Estimates, from a fitted model

# ML-estimated dielectric constant ε_∞; ML-estimated total thermal conductivity [W/(m K)]; ML-estimated Young's modulus E [GPa]; ML-estimated formation energy [eV/atom]
CrF6 = 2.68 1.6 19 -2.03
IrBr4 (Fdd2) = 6.2 1.2 21 -0.33
As0.9ZnP0.1 = 14.7 1.5 100 -0.22
Zn2Si = 15.8 9 130 -0.06
Rb3Cd2F7 = 2.13 1.9 51 -2.70
Ga3P7Sr2Zn4 = 10.2 2.2 100 -0.62
Sr3MnPtO6 = 4.40 1.9 150 -2.38
CoH3 (P321) = 9.6 17 160 0.10
Ba3Al3Tl3Te2O15 = 3.83 1.5 110 -2.34
K2SrSiO4 = 2.68 1.5 70 -2.82
Mn3MgTa2O9 = 4.21 2.7 180 -2.74
Bi(LaO2)3 = 4.56 1.6 110 -3.08
MoN2 (Fm-3m) = 14.7 55 440 -0.22
CdZnP4Ge2 = 10.1 10 110 -0.22
ZrCo2Sn2F16 = 2.09 1.8 48 -2.83
KEr3CoH12 = 4.22 2.3 80 -0.52
Al3SbSe3 = 6.7 2.1 55 -0.83
CuPb3Br8 = 4.82 0.50 20 -0.83
KNdBr4 = 3.18 0.70 21 -2.17
Al0.76In0.24N = 4.57 20 260 -1.23
FeSbTeSe2 (R-3m) = 17.9 1.3 49 -0.28
CaMnSeO = 4.78 3.0 68 -2.08
InAgSn2Se4 = 14.0 0.51 43 -0.42
Al1.4Ga0.6O3 = 3.17 10 340 -3.11